Throughout this document, values are a machine-learned model's estimates of what the named functional would produce, not calculations or measurements. Some random noise has been added.

With exchange and correlation described by estimated r2SCAN, the energy of segregation (dopant at the optimal interface site minus dopant in the semiconductor) for an interstitial Mo atom at an interface site in the amorphous Ta0.8B0.2O2.3/Si3Ge(001) stack (remark: an idealized interface; a learned potential made the glass) is 0.6 eV.
Our estimated r2SCAN estimate of the segregation energy per atom (most stable interface position minus a position inside the semiconductor) for Ni3Ge on Ge(110) with one Zn atom in an interstitial position at the interface (remark: an idealized interface) is about -2.7 eV.
Question: For Ru(0001) in contact with Hf-ended aluminium diboride-type HfB2(0001) across an interface containing H at 5.0 atoms per nm² (remark: this method has passed no lab check, and failed one on pairs that react), what is the relaxed work of separation (impurity left on the energetically preferred surface) in estimated r2SCAN+rVV10? Answer: 4.54 J/m².
[estimated r2SCAN+rVV10] The relaxed film-substrate work of separation for the Rh(001)/SiO2(0001) (quartz structure) interface with Cl at 0.13 monolayer coverage (remark: this method failed a lab check: a work of adhesion's change between two substrates) is about 0.2 J/m².
In this work, the relaxed work of separation (cost per unit area of detaching the film, with the impurity on the more favourable face) for Rh(001) on polar orthorhombic hafnia-type HfO2(100) with H at 3.0 atoms per nm² where the two meet (remark: not checked against measurements) at the estimated r2SCAN level is 0.99 J/m².
For the interfacial segregation energy for the Pt interstitial at the interface that Si(111) forms with Hf5Si3 (Mn5Si3 type) (remark: an idealized interface), the estimated r2SCAN value is about -1.73 eV.
Estimated pair binding energy (neutral charge states, negative if unbound) for one Zn atom in an interstitial position and H occupying one As site side by side in In0.5Ga0.5As, with In and Ga in alternate (001) planes (the real alloy is mostly random) (estimated HSE06): about 1.54 eV.
We report the estimated r2SCAN segregation energy (energy change on moving the dopant from inside the semiconductor to its most stable interface site) for substitutional Ga on the Si site at the buried interface of Ca5Ge3-covered SiGe(110) (remark: an idealized interface) as -0.9 eV.
With estimated HSE06, the defect binding energy (pair and separate parts all uncharged, positive means bound) for the nearest-neighbour pair of the Ni_i defect and a single Sn vacancy in SnO2 (P42/mnm) is 8.5 eV.
Going by estimated r2SCAN, the bulk-to-interface transfer energy (dopant energy at the best interface site minus that in the semiconductor) for a substitutional Sn atom where Ni2Ge meets Ge(001) (remark: an idealized interface) should be -0.3 eV.
